Machine-learning estimates, not calculations

Calculations on the nearest-neighbour pair of the Si-on-F substitution and P substituting for F in fluorite CaF2 with surrogate HSE06 (remark: shallow levels aren't counted) yield a transition level for 0/-1 relative to the VBM of 5.73 eV.
Calculations on mobile interstitial Be with charge +2 in tetragonal ZrO2 with surrogate r2SCAN yield a migration barrier of 1.02 eV.
Calculations on a nearest-neighbor pair of an extra, interstitial F atom and Ag on the Ge site in SiGe, ordered as zinc blende (the real alloy is random) with estimated HSE06 yield an equilibrium binding energy at the valence band's top of 0.63 eV.
With ML-r2SCAN, we obtain for Fe migration by the interstitial mechanism in GeO2 (space group P42/mnm) (rutile, charge +1) a migration barrier of 0.43 eV.
Calculations on Sr substituting for Ga paired with substitutional W on the In sublattice in InGaZnO4 (space group P2/m) (an ordered alloy) with ML-predicted HSE06 (remark: shallow levels aren't counted) yield a transition level above valence band (+1/0) of 2.94 eV.
With ML-HSE06, we obtain for Nb on Si's site next to interstitial Na in alpha-quartz SiO2 (space group P3221) a binding energy (positive if they attract) (Fermi level at the valence band's top) of -0.86 eV.
With ML-r2SCAN, we obtain for Ag migration by the vacancy mechanism in Ge (space group Fd-3m) (diamond-cubic, on Ge's site, paired with a vacancy of Ge, charge +1) a migration barrier of 0.92 eV.
With surrogate HSE06, we obtain for Sn on the Ga site beside a Fe_Ga substitution in zinc-blende GaP (space group F-43m) a pair binding energy at total charge +1 of 0.05 eV.